Estimated by a model fitted to DFT

| compound | space group | system | theory | remark | result |
|---|---|---|---|---|---|
| zinc-blende GaAs | - | nearest-neighbor pair of a fluorine atom at an interstitial site and phosphorus replacing a gallium atom | ML-estimated HSE06 | shallow levels aren't counted | +1/-1 level, VBM-referenced 1.12 eV |
| HfO2 | Pca21 | Y migration by the vacancy mechanism, polar orthorhombic, on Hf's site, paired with a vacancy of Hf, charge -5 | ML-estimated r2SCAN | - | migration energy 2.86 eV |
| bulk hexagonal BN | - | F_N substitution paired with F at a N site | estimated HSE06 | shallow levels aren't counted | thermodynamic +2/+1 level above the valence band 2.33 eV |
| corundum (Al2O3) | - | nearest-neighbor pair of Fe substituting for Al and Ca at an Al site | ML-HSE06 | - | association energy for Ca_Al(0) + Fe_Al(+1) → Ca_Al–Fe_Al(+1) 0.87 eV |
| HfZrO4 | Pc | Na at a Zr site next to W on the Hf site, an ordered alloy | ML-predicted HSE06 | shallow levels aren't counted | depth of the -5/-6 level below the CBM 0.18 eV |
| α-quartz SiO2 | - | C_i in charge state +2 | ML-HSE06 | - | activation energy for migration 1.77 eV |
| α-Ge | - | Bi on Ge's site next to interstitial Cl | ML-estimated HSE06 | shallow levels aren't counted | transition level below conduction band (+1/0) 0.35 eV |
| 4H-SiC | - | complex of an I_Si substitution and interstitial copper | ML-predicted HSE06 | shallow levels aren't counted | ε(0/-1) − E_V 2.69 eV |